ML estimates for known or invented materials.

We ran ML-DFT (r2SCAN) on a (041)-oriented surface of orthorhombic Mg$_2$RhBi$_5$ (space group Cmcm) and found that its surface energy is 0.31 J/m².

We ran ML-DFT (r2SCAN) on a (102)-oriented surface of tetragonal ZrSiB$_2$ (space group P4$_2$/mmc) and found that its work function is 4.05 eV.